Compound, Space group, Functional, Remark, Result
trigonal Dy2CI2, "P-3m1, #164", ML-hybrid DFT (HSE06), 4f levels left out, estimated E_gap 0.93 eV
ML BiOCl supported on 1T-TaS2, -, ML-r²SCAN+rVV10, -, unrelaxed work of separation W_sep 0.23 J/m2
tetragonal magnesium indium nitride MgIn9N2, "P4/mmm, #123", ML-DFT (r2SCAN), -, plasma frequency 5.08 eV
TiV on amorphous HfO2, -, ML-DFT (r2SCAN), a learned potential made the glass; this method failed a lab check, effective workfunction Φ_eff 3.62 eV
a-Sb5Se85S10, -, ML-DFT (r2SCAN), a learned potential made the glass, ε(0) 9.0
a-Si8Te92, -, ML-DFT (r2SCAN), a learned potential made the glass, ε(0) 31.4
rhombohedral Ti-Bi compound Ti4Bi, "R-3m, #166", ML-DFT (r2SCAN), -, bulk resistivity at room temperature 123 μΩ·cm
orthorhombic lithium lead chloride LiPbCl3 (021) surface, "Cmcm, #63", ML-r²SCAN+rVV10, -, surface energy γ 0.33 J/m2